Calculated results with some random noise added

monoclinic HfO2 (space group P21/c), nearest-neighbour pair of substitutional N on the O site and F at a site normally held by O / approximate HSE06 / +5/+3 ionization level above the VBM 1.07 eV
diamond cubic Si (space group Fd-3m), Ge_Si substitution paired with interstitial copper / approximate HSE06 / equilibrium binding energy at the valence band's top 0.21 eV
wurtzite GaN, C on N's site next to Ca on Ga's site / approximate HSE06 / fixed-charge binding energy (q = -1) 0.77 eV
HfZrO4 (space group Pc), W on the Hf sublattice next to the Y_Hf substitutional defect, an ordered alloy / approximate HSE06 / complex binding energy, W_Hf(+2) + Y_Hf(-1) → W_Hf–Y_Hf(+1) 0.39 eV
SiGe, ordered as zinc blende (the real alloy is random), substitutional P on the Si site and O at an interstitial site on neighbouring sites / approximate HSE06 (remark: P_Si–O_i(+1) can rearrange into a lower defect; P_Si(+1) can rearrange into a lower defect) / pair binding energy for a Fermi level at the valence band's top 0.02 eV
2H-AlN, scandium on the aluminum site paired with a missing aluminum atom / approximate HSE06 (remark: Sc_Al–v_Al can rearrange into a lower defect; v_Al can rearrange into a lower defect) / binding energy for E_F pinned at the conduction band's bottom 0.33 eV
GeO2 (space group P42/mnm), F on interstitial sites in the +1 charge state, rutile / approximate HSE06 / activation energy for migration (along [1 -1 0]) 1.79 eV
InP, interstitial Li atom with charge +1, zinc-blende / approximate HSE06 / long-range migration barrier (in all three dimensions) 1.03 eV
4H-SiC, Mg_Si-Ti_Si pair / approximate HSE06 / E_C − ε(-1/-2) 1.7 eV
ZrSiO4 (space group I41/amd), Y at a site normally held by Zr adjacent to Y on the Zr sublattice / approximate HSE06 / thermodynamic -1/-2 level above the valence band 0.91 eV
diamond (C), one Be atom in place of a host C atom directly beside a single Be atom replacing C / approximate HSE06 / position of the -1/-2 level above the VBM 1.7 eV
beta-Si3N4, Al on Si's site next to a vacancy of N / approximate HSE06 / binding energy of the pair in charge state 0 1.51 eV